Formula & Symmetry & Method & Remark & Highest zone-center phonon frequency [cm-1] \\
\hline
aluminum tin oxide AlSnO3 & No. 162 & ML-r2SCAN meta-GGA & without LO-TO splitting & 764 \\
PdHgBeKSe3 & No. 4 & ML-r2SCAN meta-GGA & without LO-TO splitting & 545 \\
LaTi2C6 & Fmm2 & ML-r2SCAN meta-GGA & without LO-TO splitting & 1557 \\
Zn2Li2SiS5 & No. 19 & ML-r2SCAN meta-GGA & without LO-TO splitting & 551 \\
Sr2SiO4 & I4/mmm & ML-r2SCAN0 & without LO-TO splitting & 696 \\
Cu4Zn2Sc3Mg4Si2Te5 & No. 42 & ML-r2SCAN meta-GGA & without LO-TO splitting & 372 \\
barium monoferrite & No. 57 & ML-r2SCAN+U & without LO-TO splitting & 765 \\
Cd2Ge2N3P & No. 5 & ML-r2SCAN+rVV10 & without LO-TO splitting & 718 \\
AgZn2GaTe4 & I-42m & ML-HSEsol & without LO-TO splitting & 211 \\
Hf3ZnSi7As14 & I-42m & ML-r2SCAN meta-GGA & without LO-TO splitting & 430 \\
Ba3Mo2O9 & C2/c & ML-HSE06 hybrid DFT & without LO-TO splitting & 882 \\
FeCr2O10N & No. 12 & ML-r2SCAN+U & without LO-TO splitting & 1401 \\
Sr3ZnB5O14P & No. 186 & ML-r2SCAN meta-GGA & without LO-TO splitting & 1463 \\
Mn7Ni2Mg11Ge10O40 & No. 166 & ML-r2SCAN meta-GGA & without LO-TO splitting & 752 \\
Sn9Mn3Ti4Sr16O48 & No. 2 & ML-r2SCAN meta-GGA & without LO-TO splitting & 809 \\
chromium sesquisulfide & No. 2 & ML-r2SCAN+rVV10 & without LO-TO splitting & 381 \\